Machine-learning estimates, not calculations

With ML-r2SCAN+rVV10, we obtain for the cubic TaIr<sub>3</sub>(100)/cubic TiIr<sub>3</sub>(100) interface a work of separation W<sub>sep</sub> of 8.07 J/m².
Calculations on the cubic GeTe(100)/P-AuBr(001) interface with ML-r2SCAN+rVV10 yield a work of separation W<sub>sep</sub> of 0.28 J/m².
With ML-r2SCAN+rVV10, we obtain for the trigonal BaMg<sub>2</sub>Sb<sub>2</sub>(0001)/rhombohedral KYS<sub>2</sub>(0001) interface a work of separation W<sub>sep</sub> of 0.23 J/m².
Calculations on the rhombohedral PdCoO<sub>2</sub>(01-12)/hexagonal ZnO(10-10) interface with ML-r2SCAN+rVV10 (remark: this method failed a lab check: work of separation) yield a work of separation W<sub>sep</sub> of 1.37 J/m².
With ML-r2SCAN+rVV10, we obtain for the monoclinic ZrTe<sub>3</sub>(10-1)/trigonal CaI<sub>2</sub>(0001) interface (remark: this method failed a lab check: work of separation) a work of separation W<sub>sep</sub> of 0.2 J/m².
With ML-r2SCAN+rVV10, we obtain for the hexagonal TaS<sub>2</sub>(0001)/SiO<sub>2</sub>(101) (P4<sub>1</sub>2<sub>1</sub>2) interface (remark: this method failed a lab check: work of separation) a work of separation W<sub>sep</sub> of 1.02 J/m².
Calculations on the interface between Cr(110) and RuSi(110) with ML-r2SCAN+rVV10 (remark: this method has passed no lab check, and failed one on pairs that react) yield a work of separation W<sub>sep</sub> of 4.48 J/m².
With ML-r2SCAN+rVV10, we obtain for the cubic YPd<sub>3</sub>(111)/orthorhombic Hf<sub>3</sub>AlN(001) interface a work of separation W<sub>sep</sub> of 3.29 J/m².
Calculations on the hexagonal Ti(0001)/CsCl-type HoMg(100) interface with ML-r2SCAN+rVV10 yield a work of separation W<sub>sep</sub> of 2.81 J/m².
With ML-r2SCAN+rVV10, we obtain for the monoclinic ZrTe<sub>3</sub>(001)/fcc Cu(111) interface a work of separation W<sub>sep</sub> of 1.21 J/m².
With ML-r2SCAN+rVV10, we obtain for the body-centered cubic Mo(111)/cubic YPd<sub>3</sub>(111) interface a work of separation W<sub>sep</sub> of 3.29 J/m².
With ML-r2SCAN+rVV10, we obtain for the interface between Pt<sub>3</sub>Sn(111) and PbWO<sub>4</sub>(101) (remark: this method failed a lab check: a work of adhesion's change between two substrates) a work of separation W<sub>sep</sub> of 0.75 J/m².
With ML-r2SCAN+rVV10, we obtain for P63/mmc MnAs(10-10) on R-3 ZnSnF6(01-12) (remark: this method failed a lab check: work of separation) a work of separation W<sub>sep</sub> of 0.58 J/m².
With ML-r2SCAN+rVV10, we obtain for the tetragonal BaWO<sub>4</sub>(001)/cubic ZnS(100) interface a work of separation W<sub>sep</sub> of 0.79 J/m².
With ML-r2SCAN+rVV10, we obtain for the tetragonal CuAlS<sub>2</sub>(101)/orthorhombic GeSe(001) interface a work of separation W<sub>sep</sub> of 0.39 J/m².
With ML-r2SCAN+rVV10, we obtain for the Cu3Au-type HfIr<sub>3</sub>(111)/tetragonal PbClF(001) interface (remark: this method failed a lab check: work of separation) a work of separation W<sub>sep</sub> of 1.04 J/m².
Calculations on the hexagonal Ti<sub>2</sub>AlC(0001)/CsCl-type TiTc(110) interface with ML-r2SCAN+rVV10 yield a work of separation W<sub>sep</sub> of 4.77 J/m².
With ML-r2SCAN+rVV10, we obtain for cubic K₂PtCl₆(110) on top of cubic BaSnO₃(110) a work of separation W<sub>sep</sub> of 0.36 J/m².
With ML-r2SCAN+rVV10, we obtain for the monoclinic ScNbO<sub>4</sub>(110)/rhombohedral AlF<sub>3</sub>(01-12) interface a work of separation W<sub>sep</sub> of 1.05 J/m².
Calculations on cubic Ta(100) on top of orthorhombic Ag₂BaSnSe₄(001) with ML-r2SCAN+rVV10 (remark: this method failed a lab check: work of separation) yield a work of separation W<sub>sep</sub> of 2.58 J/m².
With ML-r2SCAN+rVV10, we obtain for the rock-salt ThGe(100)/body-centered cubic Li(111) interface a work of separation W<sub>sep</sub> of 1.38 J/m².
Calculations on the cubic LaAlO<sub>3</sub>(110)/tetragonal HgCdTe<sub>2</sub>(100) [zincblende (110)] interface with ML-r2SCAN+rVV10 yield a work of separation W<sub>sep</sub> of 0.46 J/m².
Calculations on the tetragonal ZrAl<sub>3</sub>(101)/trigonal Ni<sub>2</sub>In<sub>3</sub>(0001) interface with ML-r2SCAN+rVV10 yield a work of separation W<sub>sep</sub> of 2.28 J/m².
Calculations on the hcp Er(0001)/tetragonal CoSn<sub>2</sub>(100) interface with ML-r2SCAN+rVV10 yield a work of separation W<sub>sep</sub> of 2.76 J/m².
With ML-r2SCAN+rVV10, we obtain for the cubic RuAl(100)/tetragonal Ta<sub>2</sub>B(101) interface a work of separation W<sub>sep</sub> of 6.74 J/m².
Calculations on the interface between Ni(001) and W<sub>2</sub>C(101) with ML-r2SCAN+rVV10 (remark: this method has passed no lab check, and failed one on pairs that react) yield a work of separation W<sub>sep</sub> of 4.52 J/m².
With ML-r2SCAN+rVV10, we obtain for the α-Al(111)/tetragonal CrO<sub>2</sub>(110) interface a work of separation W<sub>sep</sub> of 2.68 J/m².
Calculations on the cubic BN(100)/tetragonal CdGeAs<sub>2</sub>(100) interface with ML-r2SCAN+rVV10 yield a work of separation W<sub>sep</sub> of 1.13 J/m².
With ML-r2SCAN+rVV10, we obtain for the hexagonal Ru(10-10)/NaCl-type TbAs(100) interface a work of separation W<sub>sep</sub> of 3.17 J/m².
With ML-r2SCAN+rVV10, we obtain for the body-centered cubic Nb(110)/orthorhombic antiperovskite Ca<sub>3</sub>AsN(100) interface (remark: this method failed a lab check: work of separation) a work of separation W<sub>sep</sub> of 1.48 J/m².
With ML-r2SCAN+rVV10, we obtain for the cubic Fe(110)/orthorhombic CuSbS<sub>2</sub>(100) interface (remark: this method failed a lab check: work of separation) a work of separation W<sub>sep</sub> of 2.64 J/m².
With ML-r2SCAN+rVV10, we obtain for the face-centered cubic Ag(111)/cubic Laves phase YRh<sub>2</sub>(100) interface a work of separation W<sub>sep</sub> of 2.43 J/m².